ML-r2SCAN+U gives FeSc$_2$HfO$_6$ in P1, #1 a Θ$_D$ of 504 K. ML-DFT (r2SCAN) predicts that nickel antimony sulfide in Pmn2$_1$, #31 has a real permittivity ε′ at 633 nm of 5.8. ML-hybrid DFT (HSE06) gives Ga5Te3 in Cmcm an estimated energy gap including spin-orbit interaction of 0.00 eV. ML-HSEsol gives Na$_{24}$PbHg$_7$F$_{40}$ in I$\bar{4}$m2, #119 a magnetization M of 0.000 Bohr magnetons per atom. ML-DFT (r2SCAN) gives HfAgSnRh in I4/mmm, #139 a cell volume per atom of 18.0 A^3/atom. ML-DFT (r2SCAN) gives Sc2TiAl3 in Imma a small-sphere absorption in water over the 700–1350 nm range of 4.97 μm²/μm³. ML-DFT (r2SCAN) predicts that Ba$_3$Al$_2$GaPt$_3$N$_3$ in C222, #21 has an unscreened Drude plasma energy of 2.12 eV. ML-r2SCAN with spin–orbit coupling gives aluminium vanadate in P4/mmm, #123 a coefficient α of the linear-in-k spin splitting in the conduction band of 0.0000 eV Å. ML-DFT (r2SCAN) gives indium(III) phosphate in Pnma, #62 (at T = 300 K) a coherences' conductivity κ$_C$ as a percentage of total lattice thermal conductivity of 7.3. ML-r2SCAN+rVV10 predicts that amorphous In65Sn13Ni12Zn10 oxide (remark: a learned potential made the glass) has an average cation CN of 5.46. ML-DFT (r2SCAN) gives Mn$_3$CdCoNi$_2$Pd$_{14}$ in I4/mmm, #139 a density ρ of 10.5 g cm⁻³. ML-DFT (r2SCAN) predicts that ScIrGa4Al in P4/mmm has an intensity reflection coefficient at 650 nm of 56.9 %.